Machine-learning estimates, not calculations

With ML-estimated r2SCAN+rVV10, we obtain for hexagonal BaAgP(10$\bar{1}$0)/hexagonal BeO(11$\bar{2}$0) an ideal work of separation of 0.4 J m-2.